Estimated by a model fitted to DFT

According to ML-estimated HSE06, the (N<sub>i</sub> + Na<sub>i</sub>) complex in gallium nitride has a binding energy E<sub>b</sub> (energy released on pairing) for N<sub>i</sub><sup>0</sup> + Na<sub>i</sub><sup>+</sup> ⇌ (N<sub>i</sub>–Na<sub>i</sub>)<sup>+</sup> of 0.44 eV.

According to surrogate HSE06, the (Zn<sub>Mg</sub> + Zn<sub>Mg</sub>) complex in magnesium oxide has a binding energy E<sub>b</sub> (energy released on pairing) for neutral pair from neutral constituents of 0.1 eV.

According to surrogate HSE06, the (Zn<sub>Zr</sub> + Li<sub>i</sub>) complex in HZO in #7 (modeled as an ordered alloy) has a binding energy E<sub>b</sub> (energy released on pairing) for Fermi energy at the conduction band edge of 0.86 eV.

At the ML-predicted r²SCAN level, Zn migration by the vacancy mechanism in CoSi2 in Fm-3m (fluorite-type, on Si's site, paired with a vacancy of Si) shows a migration barrier of 1.76 eV.

At the surrogate HSE06 level, S on Si's site next to interstitial K in diamond cubic Si in Fd-3m shows a binding energy E<sub>b</sub> (energy released on pairing) for S<sub>Si</sub><sup>+</sup> + K<sub>i</sub><sup>+</sup> ⇌ (S<sub>Si</sub>–K<sub>i</sub>)<sup>2+</sup> of -0.06 eV.

According to ML-estimated HSE06, the (Ba<sub>Hf</sub> + Mn<sub>Hf</sub>) complex in monoclinic hafnium oxide has a binding energy E<sub>b</sub> (energy released on pairing) for Ba<sub>Hf</sub><sup>2-</sup> + Mn<sub>Hf</sub><sup>0</sup> ⇌ (Ba<sub>Hf</sub>–Mn<sub>Hf</sub>)<sup>2-</sup> of 0.76 eV.

According to ML-r²SCAN, vanadium diffusing interstitially in rhombohedral lanthanum aluminate (q=+2) has a migration barrier of 1.95 eV.

At the surrogate r²SCAN level, vacancy-mediated K diffusion on the Ta sublattice in WC-type tantalum nitride shows a migration barrier of 3.93 eV.

At the surrogate r²SCAN level, Cd migration by the interstitial mechanism in GaSb in F-43m (zinc-blende, charge +2) shows a migration barrier of 0.52 eV.

According to ML-predicted HSE06, Fe on Y's site next to Si on Y's site in cubic Y2O3 in Ia-3 has a binding energy E<sub>b</sub> (energy released on pairing) for Fe<sub>Y</sub><sup>+</sup> + Si<sub>Y</sub><sup>+</sup> ⇌ (Fe<sub>Y</sub>–Si<sub>Y</sub>)<sup>2+</sup> of 0.52 eV.

At the ML-HSE06 level, the (Sn<sub>Si</sub> + Si<sub>i</sub>) complex in zircon-type ZrSiO<sub>4</sub> shows a binding energy E<sub>b</sub> (energy released on pairing) for Fermi energy at mid-gap of 0.46 eV.

At the ML-HSE06 level, the (As<sub>Mo</sub> + C<sub>S</sub>) complex in 2H-molybdenum disulfide in #194 shows a binding energy E<sub>b</sub> (energy released on pairing) for As<sub>Mo</sub><sup>-</sup> + C<sub>S</sub><sup>0</sup> ⇌ (As<sub>Mo</sub>–C<sub>S</sub>)<sup>-</sup> of 0.63 eV.

According to surrogate r²SCAN, Lu diffusing interstitially in bulk 2H-tungsten diselenide (q=+3) has a migration barrier of 1.57 eV.

At the estimated HSE06 level, the (V<sub>N</sub> + Fe<sub>i</sub>) complex in sinoite (disilicon dinitride oxide) shows a binding energy E<sub>b</sub> (energy released on pairing) for V<sub>N</sub><sup>2-</sup> + Fe<sub>i</sub><sup>0</sup> ⇌ (V<sub>N</sub>–Fe<sub>i</sub>)<sup>2-</sup> of 2.22 eV.

At the estimated HSE06 level, the (Al<sub>In</sub> + As<sub>In</sub>) complex in IGZO in #10 (modeled as an ordered alloy) (remark: shallow levels aren't counted) shows an ε(2+/0) − E<sub>v</sub> of 2.5 eV.

According to ML-estimated HSE06, Nb on Ga's site next to interstitial Be in zinc-blende GaAs in F-43m (remark: shallow levels aren't counted) has an ε(2+/0) − E<sub>v</sub> of 1 eV.